| formula | space group | method | plasma energy [eV] |
|---|---|---|---|
| Zr-Ni-Sn compound ZrNi₂Sn₅ | I4/mmm | ML-r²SCAN | 4.1 |
| Sr12La2Mg5Ni4 | Amm2 | ML-r²SCAN | 1.7 |
| Os-Rh-Be-Al compound OsRh₃Be₁₆Al₄ | P3m1 | ML-r²SCAN | 2.7 |
| PrNiZnAl3 | R3m | ML-r²SCAN | 3.7 |
| strontium zinc silicide Sr₂Zn₇Si | P-4m2 | ML-r²SCAN | 5.2 |
| Hf-Rh-Au-Zn compound HfRhAuZn | I-4m2 | ML-r²SCAN | 2.0 |
| Zn-Au-Zr compound Zn₁₆AuZr₁₂ | Cm | ML-r²SCAN | 2.0 |
| barium gold copper silicide BaAuCuSi₂ | I-4m2 | ML-r²SCAN | 5.2 |